# Learned estimates of DFT results for possibly hypothetical materials

With ML-r2SCAN, we obtain for La5Si3C (P21/m) an incompressibility of 52 GPa.
With ML-r2SCAN, we obtain for Ac2SbH3 (P-1) an incompressibility of 51.2 GPa.